1. K2Pb(SO4)2 [R-3m], substitutional Tl impurity at the Pb site (TlPb): ML-r2SCAN with HSE06 band edges (remark: further charges may be stable) charge-state transition level (0/-1) referenced to the VBM 1.84 eV
2. chalcopyrite MgGeP2, substitutional Sb impurity at the Ge site (SbGe): ML-HSE06 (remark: further charges may be stable) charge-state transition level (0/-1) referenced to the VBM 1.92 eV
3. V2In6Ge2Te19 [P21/m], substitutional As impurity at the Te site (As_{Te}): ML-HSE06 (remark: further charges may be stable) charge-state transition level (0/-1) referenced to the VBM 0.11 eV
4. Sc3AlN4 [Cmc21], N vacancy (VN): ML-r2SCAN with HSE06 band edges (remark: further charges may be stable) charge-state transition level (0/-1) referenced to the VBM 2.07 eV